At the ML-r2SCAN meta-GGA level, a (111)-oriented tetragonal Ni3Pt6S8O4 surface (#107) shows a vacuum work function of 5.51 eV.